Estimates from a network trained on simulations for real and hypothetical materials (not calculations):

orthorhombic La$_{4}$Cs$_{2}$SeF$_{12}$ (space group Pnma) | ML-r2SCAN | shear modulus: 25.9 GPa
orthorhombic CsAsSe$_{2}$ (space group Pbca), P$_{Se}$, in the growth that favours it most | ML-r²SCAN+rVV10 with HSE06 band edges (remark: further charges may be stable) | energy of defect formation with the Fermi level at the gap centre: 1.27 eV
BaSc2(TeO3)4 (space group P-1), (010) surface, from the bulk band edges | ML-HSE06 | valence band maximum below the vacuum level: 6.74 eV
tetragonal Ga$_{2}$Au$_{5}$Ba$_{2}$ (space group P4/mmm) | ML-r2SCAN | plasma frequency ω$_{p}$: 4.57 eV
Ir(001) on Nb-ended Nb2AlC(0001) (211 MAX structure) | ML-r²SCAN+rVV10 (remark: this method failed a lab check) | work of separation W$_{sep}$: 6.59 J m-2
amorphous Te-Sb-Si (37 at.% Sb and 18 at.% Si, balance Te) | ML-r²SCAN with HSE06's shift (remark: a learned potential made the glass; this method failed a lab check) | predicted optical gap E$_{opt}$ from Tauc extrapolation: 0.65 eV
In0.375Al0.625As0.9375Sb0.0625/Si0.8125Ge0.1875 on Cd0.625Mg0.375S(110) | ML-HSE06 + SOC (remark: this method failed a lab check) | electron barrier from In$_{0.375}$Al$_{0.625}$As$_{0.9375}$Sb$_{0.0625}$ into Si$_{0.8125}$Ge$_{0.1875}$: -0.56 eV
Sr2CaSc4Ga5Ge3 (space group P1) | ML-PBEsol | electron-phonon resistivity at 300 K: 105 uOhm cm
La(001) on NaCl(001) (rock salt structure) | ML-r²SCAN+rVV10 with HSE06 band edges | n-type Schottky barrier: 1.27 eV
GaP (001)/Au interface | ML-r2SCAN | interfacial energy γ: 0.66 J m-2
K2Pd3S4 (space group Fmmm) | ML-r2SCAN (remark: without LO-TO splitting) | maximum zone-center phonon frequency (no LO-TO splitting): 352 cm-1
cubic HfO$_{2}$ (111) with a hexagonal MnSb (10$\bar{1}$0) overlayer | ML-r²SCAN+rVV10 with HSE06 band edges (remark: this method failed a lab check) | n-type Schottky barrier: 1.79 eV
monoclinic Bi$_{3}$AsSe$_{3}$(201) (space group P2$_{1}$/m) | ML-r²SCAN+rVV10 | surface energy: 0.34 J m-2
LiBiTi2O6 (space group R3), (02-21) surface | ML-r2SCAN | surface energy: 0.95 J m-2
rhombohedral Zr$_{4}$S$_{3}$ (space group R$\bar{3}$m) | ML-r²SCAN+rVV10 | plasma frequency ω$_{p}$: 2.87 eV
amorphous Si60Mg31Sc9 oxynitride with 29% N | ML-HSE06 (remark: a learned potential made the glass) | predicted gap with tail states: 4.34 eV
NbRh on Si(001), with segregated B | ML-r²SCAN with HSE06 band edges (remark: this method failed a lab check) | n-type Schottky barrier: 0.53 eV
MnAcSe2Br (space group P212121) | ML-HSE06 | predicted E$_{gap}$: 2.91 eV
orthorhombic InNa$_{3}$Sb$_{2}$ (space group Ibam) | ML-r²SCAN+rVV10 | K$_{0}$: 22.6 GPa
1L-SnSe$_{2}$/Ti (0001) interface | ML-r²SCAN+rVV10 with HSE06 band edges (remark: this method failed a lab check) | n-type Schottky barrier: 0.66 eV
Sn3GeW4O16 (space group R3) | ML-HSE06 | electronic contribution to the dielectric constant: 3.82
Sr2TlO3F (space group P4/nmm), (001) surface, from the bulk band edges | ML-HSE06 | valence band maximum below the vacuum level: 4.89 eV
triclinic W$_{2}$TiSnO$_{8}$ (space group P1) | ML-r²SCAN+U and HSE06 | electronic contribution to the dielectric constant: 6.42
amorphous Y$_{25.7}$Sc$_{15.1}$O$_{55}$N$_{4.1}$ | ML-r2SCAN (remark: a learned potential made the glass) | energy of formation: -3.34 eV per atom
amorphous Se-Ge-Si-As (15 at.% Ge, 13 at.% Si and 6 at.% As, balance Se) | ML-HSE06 (remark: a learned potential made the glass) | predicted E$_{g}$ excluding tail states: 2.47 eV
orthorhombic PtRb$_{2}$BaO$_{2}$ (space group Pnnm) | ML-HSE06 | predicted E$_{gap}$: 2.16 eV
amorphous La94Co6 oxide | ML-r²SCAN+rVV10 (remark: a learned potential made the glass) | material density: 6.20 g/cm3
orthorhombic AuK$_{2}$P (space group Cmcm), Si$_{P}$, in the growth that favours it most | ML-r²SCAN+rVV10 with HSE06 band edges (remark: further charges may be stable) | energy of defect formation with the Fermi level at the gap centre: 0.97 eV
cubic Mg$_{2}$NF (space group Fd$\bar{3}$m), S$_{N}$, in the growth that favours it most | ML-r²SCAN with HSE06 band edges (remark: further charges may be stable) | energy of defect formation with the Fermi level at the gap centre: 1.14 eV
interface of β-Al$_{0.75}$Ga$_{1.25}$O$_{3}$ with β-Al$_{0.5}$In$_{0.5}$GaO$_{3}$, (001) orientation, at the in-plane lattice constant of β-In$_{0.25}$Ga$_{1.75}$O$_{3}$ | an ML model of a dielectric-dependent hybrid + SOC (remark: this method failed a lab check) | hole barrier from β-Al$_{0.75}$Ga$_{1.25}$O$_{3}$ into β-Al$_{0.5}$In$_{0.5}$GaO$_{3}$: -0.19 eV
I2SeS2 (space group P-62m) | ML-r²SCAN+rVV10 | m$_{h}$*: 0.93 m_0
amorphous Si-Al-B-O (cation ratio Si:Al:B = 70:25:5) | ML-r²SCAN with HSE06's shift (remark: a learned potential made the glass; this method failed a lab check) | predicted optical gap E$_{opt}$ from Tauc extrapolation: 6.86 eV